Calculated results with some random noise added

| compound | symmetry | case | method | result |
|---|---|---|---|---|
| Cu2O | Pn-3m | Na on Cu's site next to a vacancy of O | approximate HSE06 | binding energy (positive if they attract) (between neutral defects) -0.38 eV |
| A-type lanthanum oxide | - | Ge–Si complex (Ge_La–Si_La) | approximate HSE06 | binding energy (positive if they attract) (Ge_La(+1) + Si_La(+1) → Ge_La–Si_La(+2)) -0.21 eV |
| monoclinic HfO2 | P21/c | Sn on Hf's site next to Sn on Hf's site | approximate HSE06 | binding energy (positive if they attract) (between neutral defects) -0.05 eV |
| diamond cubic silicon | - | Se–F complex (Se_Si–F_i) | approximate HSE06 | binding energy (positive if they attract) (between neutral defects) 1.88 eV |
| zincblende gallium arsenide | F-43m, no. 216 | Ga–In complex (Ga_As–In_Ga) | approximate HSE06 | binding energy (positive if they attract) (between neutral defects) 0.35 eV |
| ordered Hf0.5Zr0.5O2 | Pc, no. 7 | Al–La complex (Al_Zr–La_Zr), ordered alloy | approximate HSE06 | binding energy (positive if they attract) (Fermi level at mid-gap) -0.11 eV |
| beta-Ga2O3 | C2/m | Cl on O's site next to Li on Ga's site | approximate HSE06 | binding energy (positive if they attract) (between neutral defects) 4.41 eV |
| alpha-alumina | R-3c, no. 167 | Ge–Hf complex (Ge_Al–Hf_Al) | approximate HSE06 | binding energy (positive if they attract) (Fermi level at mid-gap) -0.47 eV |